Machine-learning estimates, not calculations

[ML-estimated r2SCAN+rVV10] cubic InSb (111)A/rhombohedral KLaTe2 (0001): work of separation W_sep = 0.4 J/m^2
[ML-estimated r2SCAN+rVV10] Fm-3m YB12(110) on P6/mmm ScB2(10-11): work of separation W_sep = 3.76 J/m^2
[ML-estimated r2SCAN+rVV10] cubic TiIr3 (100)/NiAs-type RhTe (10-10): work of separation W_sep = 3.21 J/m^2
[ML-estimated r2SCAN+rVV10] tetragonal Cr5B3 (101)/pyroxene-type BiGaO3 (001) (remark: this method failed a lab check: work of separation): work of separation W_sep = 2.45 J/m^2
[ML-estimated r2SCAN+rVV10] Os (0001) coating on GaN (10−10) (wurtzite type) (remark: this method failed its lab check): work of separation W_sep = 2.35 J/m^2
[ML-estimated r2SCAN+rVV10] cubic Mo3Si (110)/orthorhombic Ca2SnO4 (101) (remark: this method failed a lab check: work of separation): work of separation W_sep = 2.58 J/m^2
[ML-estimated r2SCAN+rVV10] Cmcm Pd3S(001) on Fm-3m PbF2(110) (remark: this method failed a lab check: work of separation): work of separation W_sep = 0.95 J/m^2
[ML-estimated r2SCAN+rVV10] tetragonal ZrAl3 (001)/tetragonal WSi2 (001): work of separation W_sep = 3.06 J/m^2
[ML-estimated r2SCAN+rVV10] P-3m1 Ag2F(10-10) on Fd-3m NdPt2(110): work of separation W_sep = 2.55 J/m^2
[ML-estimated r2SCAN+rVV10] cuprite Cu2O (110)/cubic CdSe (100): work of separation W_sep = 1.44 J/m^2
[ML-estimated r2SCAN+rVV10] Pb (001) coating on KTaO3 (110) (cubic perovskite type) (remark: this method failed a lab check: a work of adhesion's change between two substrates): work of separation W_sep = 0.43 J/m^2
[ML-estimated r2SCAN+rVV10] cubic LaMg (100)/cubic SrF2 (110) (remark: this method failed a lab check: work of separation): work of separation W_sep = 0.89 J/m^2
[ML-estimated r2SCAN+rVV10] cubic V3Si (110)/cubic KBr (110) (remark: this method failed a lab check: work of separation): work of separation W_sep = 0.91 J/m^2
[ML-estimated r2SCAN+rVV10] orthorhombic ZrPtGe (001)/trirutile MgTa2O6 (100) (remark: this method failed a lab check: work of separation): work of separation W_sep = 1.2 J/m^2
[ML-estimated r2SCAN+rVV10] Pm-3m HfIr3(111) on Pm-3m TmAu(111): work of separation W_sep = 3.47 J/m^2
[ML-estimated r2SCAN+rVV10] α-Ti3AlC2 (0001)/cubic Fe4N (100): work of separation W_sep = 4.17 J/m^2
[ML-estimated r2SCAN+rVV10] Bi(0001) on Mo2B(101) (CuAl2 structure) (remark: this method has passed no lab check, and failed one on pairs that react): work of separation W_sep = 1.89 J/m^2
[ML-estimated r2SCAN+rVV10] cubic LaSb (100)/cubic NbO (100): work of separation W_sep = 1.71 J/m^2
[ML-estimated r2SCAN+rVV10] Ce (001) coating on TaN-terminated TaN (11−21) (ε-TaN structure) (remark: this method has passed no lab check, and failed one on pairs that react): work of separation W_sep = 3.24 J/m^2
[ML-estimated r2SCAN+rVV10] fluorite-type NiSi2 (110)/orthorhombic YAlO3 (100) (remark: this method failed a lab check: work of separation): work of separation W_sep = 1.39 J/m^2
[ML-estimated r2SCAN+rVV10] cubic ZrMo2 (111)/cubic MgSe (100) (remark: this method failed a lab check: work of separation): work of separation W_sep = 1.79 J/m^2
[ML-estimated r2SCAN+rVV10] C49 ZrSi2 (010)/cubic MgS (100) (remark: this method failed a lab check: work of separation): work of separation W_sep = 1.73 J/m^2
[ML-estimated r2SCAN+rVV10] double perovskite Ca3WO6 (010)/orthorhombic BiInO3 (100): work of separation W_sep = 2.12 J/m^2
[ML-estimated r2SCAN+rVV10] α-Th (100)/rhombohedral KErS2 (10-14) (remark: this method failed a lab check: work of separation): work of separation W_sep = 1.16 J/m^2